Estimates for ideal, clean interfaces

| crystal | theory | remark | result |
|---|---|---|---|
| P-3m1 TiSe2(0001) on Immm Rb2PtS2(011) | estimated r2SCAN+rVV10 | this method failed a lab check: work of separation | work of interfacial separation 0.46 J m-2 |
| Pm-3n Nb3Sn(100) on C2/m CoGe(001) | estimated r2SCAN+rVV10 | - | work of interfacial separation 4.26 J m-2 |
| Pm-3n Nb3Pt(110) on Pm-3m YPd3(100) | estimated r2SCAN+rVV10 | - | work of interfacial separation 4.34 J m-2 |
| Pnnm CuSe2(010) on P-3m1 CaMg2N2(0001) | estimated r2SCAN+rVV10 | this method failed a lab check: work of separation | work of interfacial separation 0.73 J m-2 |
| I41/amd ScPO4(110) on Pna21 BeSiN2(100) | estimated r2SCAN+rVV10 | - | work of interfacial separation 1.02 J m-2 |
| film of TaP(103) on Ti(10-10) | estimated r2SCAN+rVV10 | - | work of interfacial separation 4.16 J m-2 |
| film of Ti4O5(001) on HgCdTe2(001) [zincblende (100)] | estimated r2SCAN+rVV10 | this method failed a lab check: work of separation | work of interfacial separation 0.91 J m-2 |
| Fm-3m Al(111) on Im-3m Na(110) | estimated r2SCAN+rVV10 | - | work of interfacial separation 0.91 J m-2 |
| film of Ti6O(0001) on KHgF3(110) | estimated r2SCAN+rVV10 | this method failed a lab check: work of separation | work of interfacial separation 4.82 J m-2 |
| Pnnm PtGe2(110) on Pm-3m RuAl(110) | estimated r2SCAN+rVV10 | - | work of interfacial separation 3.08 J m-2 |
| film of ZrCoBi(110) on CuScS2(11-20) | estimated r2SCAN+rVV10 | - | work of interfacial separation 1.37 J m-2 |
| P4/mmm BaNb4O6(001) on R3m NiS(11-20) | estimated r2SCAN+rVV10 | - | work of interfacial separation 1.42 J m-2 |
| I-42m Ag2BaGeS4(110) on Immm RbO(011) | estimated r2SCAN+rVV10 | - | work of interfacial separation 0.55 J m-2 |
| film of TaIr3(100) on TmMg(110) | estimated r2SCAN+rVV10 | - | work of interfacial separation 4.54 J m-2 |
| I41md TaP(103) on Immm RbO(011) | estimated r2SCAN+rVV10 | this method failed a lab check: work of separation | work of interfacial separation 0.53 J m-2 |
| film of CuZn(110) on Y-terminated YB2(0001) | estimated r2SCAN+rVV10 | this method has passed no lab check, and failed one on pairs that react | work of separation (WoS) 2.61 J m-2 |
| film of BaSrTi2O6(100) [perovskite (110)] on LaTaO4(100) | estimated r2SCAN+rVV10 | - | work of interfacial separation 1.31 J m-2 |
| film of Au(001) on HfSiO4(101) | estimated r2SCAN+rVV10 | this method failed a lab check: a work of adhesion's change between two substrates | work of separation (WoS) 0.95 J m-2 |
| R-3c Ni3C(01-12) on P63/mmc Zr(0001) | estimated r2SCAN+rVV10 | - | work of interfacial separation 4.61 J m-2 |
| film of FeS2(100) on Cu2ZnSnS4(100) | estimated r2SCAN+rVV10 | - | work of interfacial separation 0.92 J m-2 |
| film of Ni(001) on OsB2(110) | estimated r2SCAN+rVV10 | this method has passed no lab check, and failed one on pairs that react | work of separation (WoS) 4.26 J m-2 |
| film of TaNi3(100) on Nb4N5(100) | estimated r2SCAN+rVV10 | - | work of interfacial separation 2.95 J m-2 |
| film of YGa2(11-20) on IrSi(011) | estimated r2SCAN+rVV10 | - | work of interfacial separation 2.61 J m-2 |
| film of Al(100) on HgIn(10-14) | estimated r2SCAN+rVV10 | - | work of interfacial separation 1.35 J m-2 |